# Properties predicted by machine learning for materials that may not exist (not first-principles results)

Q: What does ML-r²SCAN+rVV10 with HSE06 band edges give for the rhombohedral TlBiS$_2$(10$\bar{1}$4)/trigonal MgAl$_2$C$_2$(10$\bar{1}$1) heterojunction?
A: The hole barrier from TlBiS$_2$ into MgAl$_2$C$_2$ is -0.31 eV.

Task: estimate the ML-r²SCAN+rVV10 with HSE06 band edges result for the cubic NaBr(100)/monoclinic MgGeO$_3$(110) heterojunction.
Answer: hole barrier from NaBr into MgGeO$_3$ 0.87 eV

Q: What does ML-r²SCAN+rVV10 with HSE06 band edges give for I4/mmm Ba3In2O6(001) on P-3m1 CaMg2Bi2(10-11)?
A: The hole barrier from Ba$_3$In$_2$O$_6$ into CaMg$_2$Bi$_2$ is -2.93 eV.

Task: estimate the ML-r²SCAN+rVV10 with HSE06 band edges result for the cubic SrCl$_2$(111)/rhombohedral B(11$\bar{2}$0) heterojunction.
Answer: hole barrier from SrCl$_2$ into B -4.40 eV

Q: What does ML-r²SCAN+rVV10 with HSE06 band edges give for the Th3P4-type Th$_3$Sb$_4$(110)/CsCl-type TlCl(110) heterojunction?
A: The hole barrier from Th$_3$Sb$_4$ into TlCl is 1.99 eV.

Q: What does ML-r²SCAN+rVV10 with HSE06 band edges give for Fm-3m NaCl(100) on Pm-3m BaSnO3(100)?
A: The hole barrier from NaCl into BaSnO$_3$ is -0.43 eV.

Q: What does ML-r²SCAN+rVV10 with HSE06 band edges give for the cubic ScN(100)/orthorhombic GeAsSe(001) heterojunction?
A: The hole barrier from ScN into GeAsSe is 1.54 eV.

Q: What does ML-r²SCAN+rVV10 with HSE06 band edges give for I41/a SrMoO4(001) on I-4 InPS4(100)?
A: The hole barrier from SrMoO$_4$ into InPS$_4$ is -1.29 eV.

Task: estimate the ML-r²SCAN+rVV10 with HSE06 band edges result for the rhombohedral RbTbSe$_2$(10$\bar{1}$4)/tetragonal CuGaSe$_2$(110) heterojunction, lattice match 3 (remark: 4f levels left out).
Answer: hole barrier from RbTbSe$_2$ into CuGaSe$_2$ -0.42 eV

Task: estimate the ML-r²SCAN+rVV10 with HSE06 band edges result for P63/mmc MoS2(0001) on I-42d CuGaS2(101).
Answer: hole barrier from MoS$_2$ into CuGaS$_2$ -0.07 eV

Q: What does ML-r²SCAN+rVV10 with HSE06 band edges give for the cubic K$_2$SnCl$_6$(100)/cubic ZnSe$_2$(100) heterojunction?
A: The hole barrier from K$_2$SnCl$_6$ into ZnSe$_2$ is -2.21 eV.

Task: estimate the ML-r²SCAN+rVV10 with HSE06 band edges result for the trigonal Li$_2$CeN$_2$(0001)/orthorhombic ScAlO$_3$(001) heterojunction.
Answer: hole barrier from Li$_2$CeN$_2$ into ScAlO$_3$ 2.55 eV

Task: estimate the ML-r²SCAN+rVV10 with HSE06 band edges result for the orthorhombic YCuS$_2$(100)/orthorhombic BaCu$_2$Se$_2$(001) heterojunction.
Answer: hole barrier from YCuS$_2$ into BaCu$_2$Se$_2$ -0.88 eV

Task: estimate the ML-r²SCAN+rVV10 with HSE06 band edges result for I-4 Cu2ZnGeTe4(001) on Pm-3m KMgF3(100).
Answer: hole barrier from Cu$_2$ZnGeTe$_4$ into KMgF$_3$ 4.63 eV

Task: estimate the ML-r²SCAN+rVV10 with HSE06 band edges result for the tetragonal SrS$_2$(112)/tetragonal CuInSe$_2$(101) heterojunction.
Answer: hole barrier from SrS$_2$ into CuInSe$_2$ -0.09 eV

Q: What does ML-r²SCAN+rVV10 with HSE06 band edges give for the monoclinic HfZrO$_4$(001) [ferroelectric hafnia (100)]/wurtzite-derived Zn$_2$PN$_3$(100) heterojunction?
A: The hole barrier from HfZrO$_4$ into Zn$_2$PN$_3$ is -1.58 eV.

Q: What does ML-r²SCAN+rVV10 with HSE06 band edges give for the cubic LiCl(100)/cubic MgSe(100) heterojunction?
A: The hole barrier from LiCl into MgSe is -3.06 eV.

Task: estimate the ML-r²SCAN+rVV10 with HSE06 band edges result for R-3m KErTe2(0001) on P3221 SiO2(01-11) (remark: 4f levels left out).
Answer: hole barrier from KErTe$_2$ into SiO$_2$ 6.68 eV

Q: What does ML-r²SCAN+rVV10 with HSE06 band edges give for the trigonal SrMg$_2$Sb$_2$(0001)/orthorhombic La$_4$O$_4$Se$_3$(100) heterojunction?
A: The hole barrier from SrMg$_2$Sb$_2$ into La$_4$O$_4$Se$_3$ is 1.48 eV.

Task: estimate the ML-r²SCAN+rVV10 with HSE06 band edges result for the tetragonal Cu$_2$WS$_4$(001)/cubic BeSe(100) heterojunction, lattice match 2.
Answer: hole barrier from Cu$_2$WS$_4$ into BeSe -1.40 eV

Q: What does ML-r²SCAN+rVV10 with HSE06 band edges give for the tetragonal BaTiO$_3$(110)/tetragonal CaHI(001) heterojunction?
A: The hole barrier from BaTiO$_3$ into CaHI is -0.32 eV.

Task: estimate the ML-r²SCAN+rVV10 with HSE06 band edges result for the cubic RbAu(100)/α-AlAsO$_4$(01$\bar{1}$2) heterojunction.
Answer: hole barrier from RbAu into AlAsO$_4$ 4.43 eV

Q: What does ML-r²SCAN+rVV10 with HSE06 band edges give for the cubic GeTe(100)/rutile CoF$_2$(100) heterojunction, lattice match 2?
A: The hole barrier from GeTe into CoF$_2$ is 3.06 eV.

Task: estimate the ML-r²SCAN+rVV10 with HSE06 band edges result for Pnma YScO3(100) on Ibam Ba2ZnAs2(010).
Answer: hole barrier from YScO$_3$ into Ba$_2$ZnAs$_2$ -3.44 eV

Task: estimate the ML-r²SCAN+rVV10 with HSE06 band edges result for the orthorhombic Ca$_3$AsN(100)/orthorhombic Ag$_2$SO$_4$(011) heterojunction.
Answer: hole barrier from Ca$_3$AsN into Ag$_2$SO$_4$ 2.46 eV

Q: What does ML-r²SCAN+rVV10 with HSE06 band edges give for the cubic Ge(110)/cuprite Cu$_2$O(110) heterojunction, lattice match 2?
A: The hole barrier from Ge into Cu$_2$O is 1.06 eV.

Q: What does ML-r²SCAN+rVV10 with HSE06 band edges give for the cubic ZnSe(100)/hexagonal MoSe$_2$(0001) heterojunction?
A: The hole barrier from ZnSe into MoSe$_2$ is 0.21 eV.

Task: estimate the ML-r²SCAN+rVV10 with HSE06 band edges result for the cubic CeO$_2$(110)/cubic SrS(100) heterojunction.
Answer: hole barrier from CeO$_2$ into SrS -1.62 eV

Task: estimate the ML-r²SCAN+rVV10 with HSE06 band edges result for the α-Mg$_3$Sb$_2$(10$\bar{1}$1)/tetragonal LaCuOS(101) heterojunction, lattice match 2.
Answer: hole barrier from Mg$_3$Sb$_2$ into LaCuOS 1.25 eV

Q: What does ML-r²SCAN+rVV10 with HSE06 band edges give for the rhombohedral KPrS$_2$(0001)/cubic CuI(110) heterojunction (remark: 4f levels left out)?
A: The hole barrier from KPrS$_2$ into CuI is 1.79 eV.

Q: What does ML-r²SCAN+rVV10 with HSE06 band edges give for the cubic CdS(110)/tetragonal AlInAs$_2$(001) [zincblende (100)] heterojunction?
A: The hole barrier from CdS into AlInAs$_2$ is -1.13 eV.

Task: estimate the ML-r²SCAN+rVV10 with HSE06 band edges result for the chalcopyrite MgGeP$_2$(110)/cubic ZnSe(100) heterojunction.
Answer: hole barrier from MgGeP$_2$ into ZnSe 0.07 eV